Source of all values: a machine-learned model estimating the named method's output, not calculations or measurements. Some random noise has been added.

Property: binding energy (positive if they attract) (between neutral defects); system: the H–vacancy complex (Hᵢ–V_Se) in zinc selenide; ML-predicted HSE06 hybrid DFT value: 3.0 eV.
Entry for a defect pair of an interstitial B atom and substitutional Sb on the O site in tetragonal germanium dioxide: ML-predicted HSE06 hybrid DFT association energy for neutral defects (positive = bound) = 0.16 eV.
Note that the ML-predicted r2SCAN meta-GGA segregation energy per dopant atom for an interface between a-La0.8Si0.2O1.6 and Si (001) containing the N_Si substitutional defect (remark: an idealized interface; a learned potential made the glass) is about -1.2 eV.
Here the binding energy for neutral pair from neutral constituents (positive means attraction) for the V_O–Bi_Ge center in tetragonal germania is given by ML-predicted HSE06 hybrid DFT as about 2.21 eV.
Applied to monolayer MoS2 in which the V_S defect has captured one Pd atom adsorbed on the sheet, ML-predicted HSE06 hybrid DFT gives the pairing energy (isolated neutral defects minus neutral pair, positive if bound) as 3.02 eV.
When interstitial Zn attached to a vacancy decorated with three As on adjacent substitutional sites in diamond-cubic Ge (Fd-3m) (remark: all defects neutral) is treated with ML-predicted HSE06 hybrid DFT, the interstitial trapping energy is 4.1 eV.
The ML-predicted HSE06 hybrid DFT number for the interstitial detachment energy (cost of moving the added interstitial far from the cluster, all species neutral) of diamond-cubic germanium containing the Nb interstitial attached to a vacant site bordered by one Sn in substitutional positions is 2.65 eV.
We consider Ag (111) in contact with W2C (101) across an interface containing 7.1e14 atoms/cm² of Mn (remark: this method has passed no lab check, and failed one on pairs that react), for which the ML-predicted r²SCAN+rVV10 work of separation (relaxed separated slabs minus the joined interface, per unit area, with the impurity on its preferred side) is 2.7 J/m^2.
Question: For the Hf_i-Ge_Ti associate in rutile TiO2, what is the association energy (neutral pair from neutral constituents, > 0 is attractive) in ML-predicted HSE06 hybrid DFT? Answer: -0.19 eV.
The predicted E_b (isolated defects minus complex) for neutral pair from neutral constituents for the Nb-Co pair (Nb(Ge)–Co(i)) in α-Ge, using ML-predicted HSE06 hybrid DFT, is about 1.6 eV.
Our ML-predicted HSE06 hybrid DFT estimate of the binding energy (positive if they attract) (between neutral defects) for a sulfur–tin defect pair (S_i–Sn_Si) in zinc-blende SiGe (No. 216, an ordered alloy) is about 0.2 eV.
The ML-predicted r2SCAN meta-GGA number for the segregation energy (negative when the best interface site is more stable than a site inside the semiconductor) of Ge occupying one Si site where Ni3B meets Si (110) (remark: an idealized interface) is -0.2 eV.
For a manganese–niobium defect pair (Mn_Ge–Nb_i) in diamond-cubic Ge, the association energy (neutral pair from neutral constituents, energy cost of separating the pair) expected from ML-predicted HSE06 hybrid DFT is about 2.73 eV.
For C at a site normally held by Si sitting between the YCu2 film and the Si (111) surface (remark: an idealized interface), we find the ML-predicted r2SCAN meta-GGA best-site segregation energy (interface minus semiconductor interior) to be about -0.36 eV.
The ML-predicted r2SCAN meta-GGA result for the relaxed adhesion energy (work per area to split the interface, minimized over which surface keeps the impurity) of the AgMg (110)/ZnTiO3 (0001) junction incorporating O at 11.3 atoms per nm² (remark: not checked against measurements) is 0.9 J/m^2.
For a system consisting of the Cu (001)-on-α-cristobalite-structured SiO2 (101) interface carrying 7.3 atoms/nm² of Si (remark: not checked against measurements), the ML-predicted r2SCAN meta-GGA relaxed separation energy per unit area is 0.11 J/m^2.
